Estimates, from a fitted model

For each compound: ML-estimated bulk modulus K [GPa]; ML-estimated volume per atom [Å³]
Si0.08Tl0.92: 33, 28.2
TaB1.84S0.16: 280, 9.65
TlHCl2: 16, 24.4
orthorhombic LaMn0.88Ga0.12O3 (Pnma, no. 62): 140, 12.16
SeClO: 14, 22.0
ZrAsSe: 100, 20.0
Fe(BrO3)3: 33, 14.77
Ta2Zr: 140, 20.0
GdTmO3: 150, 14.01
AlNaGe2O6: 120, 10.94
monoclinic KLa2SbO6 (P2_1/c, no. 14): 90, 15.41
KC3: 27, 18.74
In2SrGe2O8: 90, 14.12
Ni2P3Si: 140, 14.06
Ba4Y6Ti8O29: 130, 12.76
CaSeO3: 61, 14.19
niobium monotelluride (NbTe): 100, 21.6
KEuCd2Cl7: 24, 27.2
cubic RhC2 (Pa-3, no. 205): 250, 9.77
LiBCr4O8: 180, 9.50
O9V3Yb: 70, 13.90
Ga7Zn3: 65, 18.21
Co2.831Ni0.149S4: 110, 14.79
CoB4WO10: 170, 9.11